Values estimated by a neural network:

[ML-r²SCAN+rVV10] Ge–Te–Se glass (3 at.% Ge, 45 at.% Te and 52 at.% Se) (remark: a learned potential made the glass): formation energy = 0.1 eV/atom
[ML-r²SCAN+rVV10] SiBN glass (atomic ratio Si:B:N = 42:28:30, ρ = 2.415 g/cm³) (remark: a learned potential made the glass): formation energy = -0.4 eV/atom
[ML-r²SCAN+rVV10] tantalum aluminum zirconium oxide glass (Al/(Ta+Al+Zr) = 0.25, Zr/(Ta+Al+Zr) = 0.06) (remark: a learned potential made the glass): formation energy = -3.1 eV/atom
[ML-r²SCAN+rVV10] Si0.337B0.478N0.185:H glass (8 at.% H, ρ = 2.224 g/cm³) (remark: a learned potential made the glass): formation energy = -0.1 eV/atom
[ML-r²SCAN+rVV10] Ga–Ge–Se glass (12 at.% Ga, 55 at.% Ge and 33 at.% Se) (remark: a learned potential made the glass): formation energy = -0.1 eV/atom
[ML-r²SCAN+rVV10] yttrium strontium oxide glass (Sr/(Y+Sr) = 0.46) (remark: a learned potential made the glass): formation energy = -3.4 eV/atom
[ML-r2SCAN meta-GGA] glassy Co–Zr–Si–B (61 at.% Co, 17 at.% Zr, 14 at.% Si and 8 at.% B) (remark: a learned potential made the glass): formation energy = -0.2 eV/atom
[ML-r²SCAN+rVV10] SiAlON glass (32.9 at.% Si, 6.3 at.% Al, 32.3 at.% O and 28.6 at.% N) (remark: a learned potential made the glass): formation energy = -2.0 eV/atom
[ML-r²SCAN+rVV10] amorphous Zn88Zr10Si2 oxide (remark: a learned potential made the glass): formation energy = -1.9 eV/atom
[ML-r²SCAN+rVV10] SiAlBON glass (19.7 at.% Si, 14.1 at.% Al, 9 at.% B, 23.4 at.% O and 33.7 at.% N) (remark: a learned potential made the glass): formation energy = -1.8 eV/atom
[ML-r²SCAN+rVV10] niobium tungsten tantalum oxide glass (W/(Nb+W+Ta) = 0.48, Ta/(Nb+W+Ta) = 0.04) (remark: a learned potential made the glass): formation energy = -2.5 eV/atom
[ML-r²SCAN+rVV10] indium gallium aluminum oxide glass (In0.52Ga0.28Al0.2O1.5) (remark: a learned potential made the glass): formation energy = -2.1 eV/atom
[ML-r²SCAN+rVV10] Ge–Si–As–Se glass (22 at.% Ge, 17 at.% Si, 30 at.% As and 31 at.% Se) (remark: a learned potential made the glass): formation energy = -0.1 eV/atom
[ML-r²SCAN+rVV10] P–N–H glass (70 at.% P, 6 at.% N and 24 at.% H, ρ = 1.746 g/cm³) (remark: a learned potential made the glass): formation energy = 0.1 eV/atom
[ML-r2SCAN meta-GGA] amorphous Co59Ge25Ni11Al5 (remark: a learned potential made the glass): formation energy = 0.0 eV/atom
[ML-r²SCAN+rVV10] titanium niobium lanthanum oxide glass (Nb/(Ti+Nb+La) = 0.4, La/(Ti+Nb+La) = 0.13) (remark: a learned potential made the glass): formation energy = -3.2 eV/atom